compound  space group  system  theory  remark  result
Ba2MgNiO4  P1  at 300 K  ML-r²SCAN  -  κL (isotopically pure) 2.18 W m⁻¹ K⁻¹
InAs₁₋ₓPₓ (x = 0.75)/AlSb, coherently strained to (001)-oriented InP  -  -  ML-HSE06 + SOC  this method failed a lab check  VBO (InAs₀.₂₅P₀.₇₅ − AlSb) -0.75 eV
Pt₂ZnCaO₆  Cmmm, No. 65  -  ML-r²SCAN  -  modulus of elasticity in shear 63 GPa
Zr₂Cu on top of diamond(100)  -  -  ML-r2SCAN with HSE06 band edges  this method failed a lab check  n-type barrier height 4.05 eV
La2FeC2  C2/m  (100) surface  ML-r²SCAN  -  r²SCAN adsorption energy of O -2.70 eV
Pm3̄m LiTl(110) contact on P3̄m1 CaCd₂P₂(0001)  -  -  ML-r2SCAN+rVV10 with HSE06 band edges  this method failed a lab check  n-type barrier height 0.96 eV
W₂Ir₁₂TlMnTi₄  R3m, No. 160  -  ML-r²SCAN  -  plasma frequency 2.41 eV
amorphous Si15Sb9Te53Se23  -  -  ML-r2SCAN+D3  a learned potential made the glass  predicted gap without tail states 1.22 eV
a-Al₂₈Te₃₀S₄₂ (at.%)  -  -  ML-r2SCAN+rVV10  a learned potential made the glass  E_form -0.66 eV atom⁻¹
Cu₈₁Y₁₉ amorphous alloy (at.%)  -  -  ML-r²SCAN  a learned potential made the glass  E_form -0.10 eV atom⁻¹
Al₃Mg₇  P2₁/m, No. 11  (101̄)-oriented surface  ML-GGA-PBEsol  -  work function Φ 3.77 eV
La2W3S12  Pbcn  -  ML-r2SCAN0  -  total (electronic + ionic) dielectric constant 7.8